Estimated by a model fitted to DFT

Q: What does ML-estimated HSE give for the vanadium interstitial next to Ge on the Al site in alpha-Al2O3 in No. 167 (remark: shallow levels aren't counted)?
A: The (+4/+3) level relative to the valence band maximum is 1.74 eV.

Q: What does surrogate HSE06 give for Na replacing a Hf atom beside In substituting for Hf in m-HfO2 (remark: shallow levels aren't counted)?
A: The transition level above valence band (+1/0) is 0.49 eV.

Task: estimate the ML-predicted HSE06 result for Cl on C's site next to Te on C's site in 3C-SiC (remark: shallow levels aren't counted).
Answer: energy of the +5/+4 transition below the conduction band bottom 1.47 eV

Q: What does ML-predicted HSE06 give for the C_N-Hf_Si complex in Si2N2O in Cmc21 (remark: shallow levels aren't counted)?
A: The transition level above valence band (+2/+1) is 0.03 eV.

Task: estimate the surrogate HSE06 result for the Li_Zn-W_Zn complex in crystalline InGaZnO4, with Ga and Zn ordered in rows (remark: shallow levels aren't counted).
Answer: location of ε(+3/+2) above the valence band edge 1.9 eV

Task: estimate the ML-estimated r2SCAN result for Ta on interstitial sites carrying total charge +5 in TiO2 in I41/amd (anatase).
Answer: hopping barrier for long-range diffusion 2.09 eV

Q: What does ML-predicted HSE06 give for Si on Ca's site next to Ta on Ca's site in CaF2 in Fm-3m (remark: shallow levels aren't counted)?
A: The (-1/-2) level measured from the valence band maximum is 8.6 eV.

Q: What does ML-HSE06 give for Ca on Sn's site next to In on Sn's site in rutile SnO2?
A: The fixed-charge binding energy (q = +1) is 1.03 eV.

Task: estimate the estimated HSE06 result for the C_B-Na_i pair in bulk hexagonal BN.
Answer: binding energy associated with C_B(0) + Na_i(+1) → C_B–Na_i(+1) 0.27 eV

Task: estimate the ML-HSE06 result for the Sr_In-Y_In complex in bixbyite In2O3.
Answer: energy gain upon Sr_In(0) + Y_In(0) → Sr_In–Y_In(0) 0.08 eV

Task: estimate the ML-predicted HSE06 result for an arsenic atom occupying a silicon site paired with phosphorus replacing a hafnium atom in zircon-type HfSiO4.
Answer: neutral complex dissociation energy 2.44 eV

Task: estimate the ML-r2SCAN result for C_int(-1) in Si in Fd-3m (diamond-cubic).
Answer: energy barrier for diffusion (excluding formation) 0.5 eV

Q: What does ML-estimated HSE06 give for the 1NN complex of Sn substituting for Al with one B atom in place of a host Al atom in w-AlN (remark: shallow levels aren't counted)?
A: The +2/+1 thermodynamic level (from VBM) is 0 eV.

Task: estimate the ML-HSE06 result for P on the O site paired with a O vacancy with charge -1 in rock-salt MgO.
Answer: migration barrier 4.95 eV

Task: estimate the ML-predicted HSE06 result for W in place of one Hf atom next to Zn replacing a Zr atom in Hf0.5Zr0.5O2 in hafnia's polar orthorhombic form, with Hf and Zr in alternate (001) planes (remark: shallow levels aren't counted).
Answer: -3/-4 charge-state transition energy above the VBM 5.24 eV

Task: estimate the ML-HSE06 result for substitutional Y on the Si sublattice beside As on the Si site in α-quartz SiO2.
Answer: defect-pair binding energy for As_Si(-1) + Y_Si(-1) → As_Si–Y_Si(-2) -0.36 eV

Q: What does ML-HSE06 give for Nb on Zr's site next to interstitial Cl in monoclinic ZrO2?
A: The binding energy (positive if they attract) (Nb_Zr(0) + Cl_i(-1) → Nb_Zr–Cl_i(-1)) is 0.37 eV.

Q: What does estimated HSE06 give for the Mg_Ge-Na_Ge pair in rutile GeO2 (remark: shallow levels aren't counted)?
A: The E(-1/-2) − E_VBM is 1.72 eV.

Q: What does ML-predicted HSE06 give for a complex of interstitial Mn and the Ga_As substitutional defect at nearest-neighbour separation in zinc-blende GaAs in F-43m (remark: shallow levels aren't counted)?
A: The ε(+1/0) − E_V is 0.31 eV.

Task: estimate the ML-predicted HSE06 result for the nearest-neighbour configuration of S substituting for N and Ti at a site normally held by Ga in wurtzite GaN.
Answer: binding energy associated with S_N(+1) + Ti_Ga(0) → S_N–Ti_Ga(+1) 0.29 eV

Task: estimate the estimated HSE06 result for the Ag_Si-I_N pair in β-Si3N4 in P63/m (remark: shallow levels aren't counted).
Answer: 0/-1 charge-state transition energy above the VBM 2.68 eV

Q: What does surrogate HSE06 give for boron at a gallium site next to substitutional sulfur on the oxygen sublattice in beta-Ga2O3 in C2/m?
A: The binding energy at E_F = the host's own trapped hole's level is 1.23 eV.

Q: What does surrogate r2SCAN give for interstitial Cu atoms in charge state 0 in bulk 2H-WS2?
A: The diffusion barrier is 0.58 eV.

Q: What does estimated HSE06 give for the interstitial Se atom in the +2 charge state in LiTaO3 (rhombohedral)?
A: The rate-limiting migration barrier is 1.47 eV.